Estimates from a network trained on simulations for materials that may not exist (not first-principles results).

According to ML-r²SCAN, crystalline TiAlN2 on amorphous ZrO2 with 4.5 O/nm² between them (remark: a learned potential made the glass) has a unrelaxed work of separation of 5.52 J/m².
At the ML-r2SCAN with hybrid band edges level, the interface between a-Sc0.8Y0.2O1.5 and indium phosphide (remark: a learned potential made the glass; this method failed a lab check) shows an electron barrier of 2.56 eV.
According to ML-r²SCAN, HfZrPd4Ir2 in P-6m2 has a shear modulus of 81 GPa.
According to ML-r2SCAN+rVV10, the (10-13) face of Pb2In2O2Se2S in P-3m1 has a surface energy of 0.55 J/m2.